melt-quenched amorphous La₀.₅₂Te₀.₂₅Si₀.₂₃O₁.₇₄ / ML-r²SCAN (remark: a learned potential made the glass) / formation energy per atom (ΔEf): -2.93 eV atom⁻¹
amorphous Mg32S28Ta22Al18 oxide / ML-r²SCAN (remark: a learned potential made the glass) / formation energy per atom (ΔEf): -2.83 eV atom⁻¹
amorphous Si80Sc15Ti5 oxide / ML-r²SCAN (remark: a learned potential made the glass) / formation energy per atom (ΔEf): -3.02 eV atom⁻¹
amorphous Sc84S16 oxide / ML-r²SCAN (remark: a learned potential made the glass) / formation energy per atom (ΔEf): -3.35 eV atom⁻¹
amorphous Ge21Si17Te49Se13 / ML-r²SCAN+D3 (remark: a learned potential made the glass) / formation energy per atom (ΔEf): -0.02 eV atom⁻¹
melt-quenched amorphous Al₇Ga₁₂Ge₃₇Se₄₄ / ML-r²SCAN+D3 (remark: a learned potential made the glass) / formation energy per atom (ΔEf): -0.28 eV atom⁻¹
melt-quenched amorphous Si₀.₈₆Al₀.₁₄OxNy (N/(N+O) = 0.19) / ML-r²SCAN (remark: a learned potential made the glass) / formation energy per atom (ΔEf): -2.50 eV atom⁻¹
melt-quenched amorphous La₀.₅₉Si₀.₃₃Ti₀.₀₈O₁.₇₀₅ / ML-r²SCAN (remark: a learned potential made the glass) / formation energy per atom (ΔEf): -3.45 eV atom⁻¹
melt-quenched amorphous Si₀.₉₂Sc₀.₀₈O₁.₉₆ / ML-r²SCAN (remark: a learned potential made the glass) / formation energy per atom (ΔEf): -2.96 eV atom⁻¹
amorphous Si71Al18Y11 oxide / ML-r²SCAN (remark: a learned potential made the glass) / formation energy per atom (ΔEf): -3.03 eV atom⁻¹
melt-quenched amorphous As₁₁Ge₄₁Se₄₈ / ML-r²SCAN+D3 (remark: a learned potential made the glass) / formation energy per atom (ΔEf): -0.10 eV atom⁻¹
melt-quenched amorphous Ta₀.₃₉Si₀.₃₉Y₀.₂₂OxNy (N/(N+O) = 0.29) / ML-r²SCAN (remark: a learned potential made the glass) / formation energy per atom (ΔEf): -2.51 eV atom⁻¹
amorphous Se79Al21 oxynitride with 19% N / ML-r²SCAN (remark: a learned potential made the glass) / formation energy per atom (ΔEf): -1.60 eV atom⁻¹
amorphous As34Ge14Si16Se36 / ML-r²SCAN+D3 (remark: a learned potential made the glass) / formation energy per atom (ΔEf): -0.10 eV atom⁻¹
melt-quenched amorphous Al₀.₈₉Mg₀.₁₁O₁.₄₄₅ / ML-r²SCAN (remark: a learned potential made the glass) / formation energy per atom (ΔEf): -3.08 eV atom⁻¹
amorphous Sb52Al28Ta20 oxynitride with 10% N / ML-r²SCAN (remark: a learned potential made the glass) / formation energy per atom (ΔEf): -2.22 eV atom⁻¹